Approximate values from a learned model for real and hypothetical materials (not first-principles results):

Formula & Space group & Method & Elastic constant (C11) [GPa] \\
\hline
Ta2NiZn3 & P63/mmc & ML-r²SCAN & 301 \\